- PdIn6Sb2 (space group P-62m), (0001) surface: ML-RPBE ΔE_S (RPBE) -0.17 eV
- U₃Cu₄P₄ (uranium copper phosphide) (space group Immm), (121)-oriented surface: ML-RPBE ΔE_N (RPBE) -1.24 eV
- Pt-Au compound PtAu₂ (space group Fm3̄m), (110)-oriented surface: ML-r2SCAN adsorption energy E_ads of N at the r2SCAN level 1.19 eV
- Mo-Au compound MoAu₂ (space group Immm), (101)-oriented surface: ML-RPBE DFT-RPBE CH₃ adsorption energy 0.76 eV
- Co1 N2 Se2 (space group C2/m), (100)-oriented surface: an ML model of the study of adsorption in HSE06+D4 (starting from r2SCAN's structures) sulfur adsorption energy E_ads at the HSE06-D4 level 0.47 eV
- Pd₅Ag₂Si₃ (palladium silver silicide) (space group P1), (010)-oriented surface: an ML model of the study of adsorption in HSE06 (starting from r2SCAN's structures) hybrid-DFT (HSE06) adsorption energy for *H -0.26 eV
- Sc-Mg-Pt compound Sc₆MgPt₅ (space group Immm), (103)-oriented surface: ML-RPBE ΔE_S (RPBE) -2.70 eV
- RbIn3O5 (space group Pnma), (101) surface: ML-RPBE ΔE_C (RPBE) 4.11 eV
- Ba2 Ge1 Mo1 (space group Amm2), (001)-oriented surface: ML-RPBE ΔE_N (RPBE) -0.55 eV
- Sc₂Cr₄Ge₅ (scandium chromium germanide) (space group Ibam), (100)-oriented surface: ML-r2SCAN NH₃ adsorption energy using the regularized-restored SCAN (r²SCAN) functional -1.28 eV
- Cu4 Fe1 In2 Mg1 S9 Si1 (space group C2/m), (111)-oriented surface: ML-RPBE ΔE_S (RPBE) 0.09 eV
- Ru4Os3O14 (space group Cmmm), (100) surface: ML-BEEF-vdW, on RPBE's structures ΔE_ads of N* (DFT, BEEF-vdW) 1.08 eV
- Li-Mg-In compound LiMgIn (space group P6₃/mmc), (213̄0)-oriented surface: ML-RPBE ΔE_S (RPBE) -1.79 eV
- Na-Ir-Sn compound Na₂Ir₃Sn (space group I4/m), (310)-oriented surface: ML-r2SCAN CO adsorption energy using the regularized-restored SCAN (r²SCAN) functional -2.70 eV
- Y-Ni-Zn compound YNi₄Zn (space group F4̄3m), (111)-oriented surface: ML-RPBE ΔE_H (RPBE) -0.73 eV
- Ba-Ni-Rh compound Ba₄NiRh (space group F4̄3m), (110)-oriented surface: an ML model of the study of adsorption in HSE06 (starting from r2SCAN's structures) hybrid-DFT (HSE06) adsorption energy for *Cl -2.87 eV
- ScAl₃B₉ (scandium aluminum boride) (space group C2/m), (101)-oriented surface: ML-r2SCAN adsorption energy E_ads of H at the r2SCAN level -0.88 eV
- Sr2CdN2 (space group I4/mmm), (110) surface: ML-r2SCAN adsorption energy E_ads of O at the r2SCAN level 0.83 eV
- SmRhSi3 (space group I4mm), (001) surface: an ML model of the study of adsorption in HSE06 (starting from r2SCAN's structures) hybrid-DFT (HSE06) adsorption energy for *H -0.48 eV
- PdCo₃La₆Te₆ (palladium cobalt lanthanum telluride) (space group P1), (001)-oriented surface: ML-r2SCAN adsorption energy E_ads of H at the r2SCAN level -0.65 eV
- Cl7 Co2 In8 Mg8 Rh7 (space group P4̄m2), (100)-oriented surface: ML-RPBE ΔE_N (RPBE) 0.23 eV
- P1 Rh1 Si1 (space group F4̄3m), (211)-oriented surface: an ML model of the study of adsorption in HSE06 (starting from r2SCAN's structures) hybrid-DFT (HSE06) adsorption energy for *S -0.88 eV
- NiRh₂S₄ (nickel rhodium sulfide) (space group Imma), (011)-oriented surface: ML-RPBE ΔE_H (RPBE) -0.10 eV
- Ti₃NbPt₂C₂ (titanium niobium platinum carbide) (space group P2₁/c), (101̄)-oriented surface: ML-RPBE ΔE_C (RPBE) 1.63 eV
- ReB (rhenium boride) (space group Cmcm), (021)-oriented surface: an ML model of the study of adsorption in HSE06+D4 (starting from r2SCAN+rVV10's structures) sulfur adsorption energy E_ads at the HSE06-D4 level -2.41 eV
- PdIn₂Se₄ (palladium indium selenide) (space group Imma), (103)-oriented surface: an ML model of the study of adsorption in HSE06+D4 (starting from r2SCAN's structures) CO adsorption energy (HSE06+D4) -0.85 eV
- TiCr₄As₄ (titanium chromium arsenide) (space group I4/m), (110)-oriented surface: an ML model of the study of adsorption in HSE06+D4 (starting from r2SCAN's structures) carbon adsorption energy E_ads at the HSE06-D4 level 2.98 eV
- B4 Dy3 F2 Gd1 O11 (space group P1̄), (102)-oriented surface: ML-RPBE ΔE_O (RPBE) 2.57 eV
- Rb₂Hf₆N₉ (rubidium hafnium nitride) (space group P3̄1m), (21̄1̄4)-oriented surface: ML-r2SCAN adsorption energy E_ads of N at the r2SCAN level 0.40 eV
- VPd2Au (space group Pmmm), (210) surface: ML-RPBE ΔE_C (RPBE) 2.47 eV
- Rb21Na3MgSi26B12 (space group Pa-3), (110) surface: ML-r2SCAN adsorption energy E_ads of H at the r2SCAN level -0.40 eV
- Sr-Ag-Zn compound Sr₈Ag₂Zn (space group C2/m), (311̄)-oriented surface: ML-RPBE ΔE_N (RPBE) -0.97 eV